Estimated by a model fitted to DFT

Formula & Method & Remark & Work of separation per unit area [J/m2] \\
\hline
Rh (100) [Fm$\bar{3}$m] grown on YSi (111) [Cmcm] & ML-estimated r²SCAN+rVV10 & - & 4.19 \\
ZrRu (110) [Pm$\bar{3}$m] grown on Ba$_{3}$P$_{4}$ (010) [Fdd2] & ML-estimated r²SCAN+rVV10 & this method failed a lab check: work of separation & 2.09 \\
Cmcm ZrSi2(010) on C2221 Y3TaO7(010) & ML-estimated r²SCAN+rVV10 & this method failed a lab check: work of separation & 1.48 \\
Nb (110) [Im$\bar{3}$m] grown on Nb$_{5}$Se$_{4}$ (110) [I4/m] & ML-estimated r²SCAN+rVV10 & - & 2.84 \\
HoTl (100) [Pm$\bar{3}$m] grown on Ta$_{3}$N$_{5}$ (110) [Cmcm] & ML-estimated r²SCAN+rVV10 & this method failed a lab check: work of separation & 3.01 \\
CoSi$_{2}$ (110) [Fm$\bar{3}$m] grown on CuScS$_{2}$ (11$\bar{2}$0) [P3m1] & ML-estimated r²SCAN+rVV10 & this method failed a lab check: work of separation & 1.53 \\
Ti$_{3}$Ge (110) [I$\bar{4}$] grown on TlI (010) [Cmcm] & ML-estimated r²SCAN+rVV10 & this method failed a lab check: work of separation & 0.91 \\
P6/mmm LaCu2(10-11) on I41/a BaMoO4(101) & ML-estimated r²SCAN+rVV10 & this method failed a lab check: work of separation & 1.01 \\